# Estimates from a network trained on simulations for possibly hypothetical materials (not first-principles results)

At the ML-r2SCAN meta-GGA level, Rb2Zn2O3 (space group #14) shows an electron effective mass m* of 0.3 m₀. According to ML-r2SCAN with HSE06's shift, non-crystalline Ga27Ge8Se21Te44 (remark: a learned potential made the glass; this method failed a lab check) has an estimated Tauc gap of 0.9 eV.